Approximate values from a learned model for possibly hypothetical materials.

| Crystal | Symmetry | Case | Theory | Remark | Result |
|---|---|---|---|---|---|
| La3Pt2Ni7 | Cmmm | - | ML-r²SCAN | - | estimated band gap E_g 0.0 eV |
| Ca2Co3O8 | C2/m | - | ML-r2SCAN+U+rVV10 | - | ΔH_f -1.8 eV per atom |
| Mo (100)/WSi2N4 monolayer | - | - | ML-r2SCAN+rVV10 with HSE06 band edges | this method failed a lab check | n-type barrier height 0.3 eV |
| SrY2Fe2O7 (strontium yttrium iron oxide) | P-1, #2 | - | ML-HSE | - | electronic contribution to the dielectric constant 4.5 |
| intermetallic In3Pd4 | R-3m, #166 | - | ML-DFT-LDA | - | ΔH_f -0.5 eV per atom |
| amorphous Sb41S59 | - | - | an ML model of a learned potential | - | volumetric mass density 4.0 g cm⁻³ |
| RbCuS4 | P212121 | - | ML-r2SCAN+rVV10 | without LO-TO splitting | highest-frequency Γ mode without LO–TO splitting 478 cm⁻¹ |
| TaNbW2B4 (tantalum niobium tungsten boride) | Pmm2, #25 | - | ML-r²SCAN | - | ω_p 6.0 eV |
| ZnGaInSiAs4 | P1 | (001) surface | ML-r²SCAN | - | surface energy per unit area 0.7 J m-2 |
| CoAlSi | Pnma | - | ML-r²SCAN | - | rigidity modulus 85 GPa |
| β-AlGa0.75In0.25O3/β-Ga1.75In0.25O3 heterojunction grown on β-Al1.25In0.5Ga0.25O3(010) | - | - | an ML model of a dielectric-dependent hybrid with spin–orbit coupling | this method failed a lab check | conduction band offset ΔE_c (positive if lower in the first layer) -0.8 eV |
| TaNi gate electrode on Al2O3 | - | - | ML-r²SCAN | a learned potential made the glass | W_sep (unrelaxed) 2.4 J m-2 |
| Sr3SbBO3 | P6_3/mmc, #194 | (0001) surface plane, from the bulk band edges | ML-r²SCAN | - | IP 5.5 eV |
| monolayer GaSe on Ga(010) | - | - | ML-r2SCAN+rVV10 | - | W_ad (unrelaxed) 0.3 J m-2 |
| Co4ScS4 | P-43m | - | ML-r2SCAN+rVV10 | - | estimated band gap E_g 0.0 eV |
| SrCa3Si28N40 | Pc, #7 | silicon interstitial | ML-r2SCAN with HSE06 band edges | further charges may be stable | (1+/0) donor level above the valence band 3.4 eV |
| W (110) in contact with GeO2 (101) (rutile structure) | - | - | ML-r2SCAN+rVV10 with HSE06 band edges | - | n-type barrier height 0.5 eV |
| Cs3S2 | P-421m | - | ML-r²SCAN | - | ΔH_f -1.2 eV per atom |
| ZnNb2(As2O7)3 | P2_1/c, #14 | Nb/Zn site exchange, charge: 0 | ML-r²SCAN | - | total energy change on exchanging the positions of two nearby atoms 1.5 eV |
| film of cubic In2O3 (110) on cubic BaO (100) | - | - | ML-r2SCAN+rVV10 with HSE06 band edges | - | valence band offset ΔE_v (positive if lower in the substrate) -1.1 eV |
| Rh3In2Sn | P-3m1 | neutral In vacancy, In-rich | ML-r²SCAN | - | formation enthalpy 0.9 eV |
| intermetallic Cu6Zn5In | Cmmm, #65 | (010) surface plane | ML-RPBE | - | RPBE adsorption energy of CO -0.3 eV |
| Mg0.62Si0.29Y0.09O1.335 glass | - | - | ML-r²SCAN | a learned potential made the glass | ΔE_f -3.0 eV per atom |
| R-3m NaLuS2(0001) on P63/mmc MoTe2(0001) | - | - | ML-r2SCAN+rVV10 | this method failed a lab check | ideal work of separation 0.3 J m-2 |
| Ca (111) in contact with Nb2O5 (110) (B-type pentoxide structure) | - | - | ML-r2SCAN+rVV10 with HSE06 band edges | - | n-type barrier height 0.3 eV |
| W (110) in contact with ZrC (001) (rock salt structure) | - | - | ML-r2SCAN+rVV10 | this method failed a lab check | ideal work of separation 3.6 J m-2 |
| AgAsSe | Pbcn, #60 | (110) surface plane | ML-r²SCAN | - | IP 5.1 eV |
| Cs2PdI2Br4 | I4/mmm, #139 | - | ML-r2SCAN and r2SCAN+rVV10 | - | static dielectric constant ε_0 20 |
| Zr0.1Sn0.9S2 in contact with MoS2 monolayer | - | - | ML-r2SCAN with hybrid band edges | a learned potential made the glass; this method failed a lab check | CBO (insulator minus the semiconductor) 0.3 eV |
| MnW6O13 | Cmmm | - | ML-r2SCAN+U | - | estimated band gap E_g 0.5 eV |
| Zr6RuTe2 (zirconium ruthenium telluride) | P-62m, #189 | (11-20) surface plane | ML-r²SCAN | - | WF 3.5 eV |
| SrY2O4 (strontium yttrium oxide) | Cmcm, #63 | fluorine dopant on an oxygen site | ML-HSE | further charges may be stable | (1+/0) donor level above the valence band 4.7 eV |